Estimates, from a fitted model

# ML-estimated band gap [eV]; ML-estimated mean atomic volume [Å³]; ML-estimated thermal conductivity [W/(m K)]
BaP0.95As0.05: 0.98 32.8 1.25
monoclinic YCu$_{0.1}$SiAg$_{0.9}$S$_{4}$ [P2$_{1}$/c]: 2.89 21.1 1.00
HoGaSe$_{3}$ (holmium gallium selenide): 1.97 25.4 1.13
As$_{2}$O$_{11}$SrTa$_{2}$: 3.81 14.53 2.50
BBi$_{3}$Se$_{9}$W: 0.81 25.7 0.56
CuCS0.8O0.2NI0.04 [R3m]: 3.75 17.02 1.74
K$_{0.96}$Cs$_{0.04}$CdCO$_{3}$F: 5.22 14.46 1.87
KO$_{12}$Se$_{2}$Ta$_{3}$: 3.98 14.94 2.12
Ag$_{2}$Al$_{2}$SSe$_{3}$: 2.75 23.1 0.58
Cs$_{2}$AgBiBr$_{3.91}$I$_{2.09}$: 2.18 38.5 0.307
BiCoO$_{14}$V$_{4}$Yb: 2.06 13.55 1.84
Al$_{7}$INi$_{3}$O$_{13}$: 3.47 10.61 5.4
Ag$_{6}$TaNbS$_{8}$ (silver tantalum niobium sulfide): 2.20 23.8 0.61
Br6Pb4S [Imm2]: 2.77 30.0 0.368
orthorhombic CsYCd$_{0.85}$Hg$_{0.15}$Se$_{3}$ [Cmcm]: 2.47 30.9 0.71
PtSe$_{4}$Sn: 1.00 23.2 4.43